| Compound | Space group | Case | Theory | Lattice thermal conductivity including grain-boundary scattering (100 nm grains) [W/(m K)] |
|---|---|---|---|---|
| TiRe2O6 | P-31m, trigonal | absolute temperature 300 K | ML-r²SCAN+U | 9.9 |
| Er3Sr8GeSb3O22 | P-1, triclinic | absolute temperature 300 K | ML-r2SCAN meta-GGA | 1.74 |
| SnCdAsP | Cc, monoclinic | absolute temperature 300 K | ML-r²SCAN+rVV10 | 3.54 |
| Pr2S2Se | P-3m1, trigonal | absolute temperature 300 K | ML-r2SCAN meta-GGA | 2.91 |
| Hf2Mg2SrO7 | I4/mmm, tetragonal | absolute temperature 300 K | ML-r2SCAN meta-GGA | 2.56 |
| YbVO4 | I41/amd | at 300 K | ML-r2SCAN meta-GGA | 4.03 |
| Rb2Te3 | Pnma, orthorhombic | absolute temperature 300 K | ML-r²SCAN+rVV10 | 0.403 |
| BiRbS4O14 | R-3, rhombohedral | absolute temperature 300 K | ML-r2SCAN meta-GGA | 0.64 |
| Fe2TaAl | Fm-3m | at 300 K | ML-r2SCAN meta-GGA | 16.6 |
| In2ZnBe7Sr2O13 | P-1, triclinic | absolute temperature 300 K | ML-r2SCAN meta-GGA | 2.74 |
| Bi2CaF8 | C2/m, monoclinic | absolute temperature 300 K | ML-r²SCAN+U | 1.39 |
| SnCdSbP | I2_12_12_1, orthorhombic | absolute temperature 300 K | ML-r²SCAN+rVV10 | 2.45 |
| MgNiO2 | P3m1 | at 300 K | ML-r2SCAN meta-GGA | 21.2 |
| Sr3ScSb3 | Pnma | at 300 K | ML-r²SCAN+rVV10 | 1.07 |
| MnSiS4 | P2/m, monoclinic | absolute temperature 300 K | ML-r²SCAN+rVV10 | 15.7 |
| Zn3As6H6S7O14 | R-3, rhombohedral | absolute temperature 300 K | ML-r2SCAN meta-GGA | 0.90 |
| ordered Ga0.25In0.75P | P-43m, cubic | absolute temperature 300 K | ML-r2SCAN meta-GGA | 12.9 |
| BaAl2S4 | I41/amd | at 300 K | ML-r2SCAN meta-GGA | 3.23 |
| CdAl4As4S | R3m | at 300 K | ML-r2SCAN meta-GGA | 10.2 |
| OSi | Pnma, orthorhombic | absolute temperature 300 K | ML-r2SCAN meta-GGA | 11.0 |
| Sr4Mn3TiO12 | C2 | at 300 K | ML-r²SCAN+U | 3.60 |
| KLaW2O8 (potassium lanthanum double tungstate) | C2/m, monoclinic | absolute temperature 300 K | ML-r2SCAN meta-GGA | 1.91 |
| BaNb2O11V2 | R-3c, rhombohedral | absolute temperature 300 K | ML-r2SCAN meta-GGA | 1.48 |
| CdDyNaTe3 | Cmcm, orthorhombic | absolute temperature 300 K | ML-r²SCAN+rVV10 | 0.69 |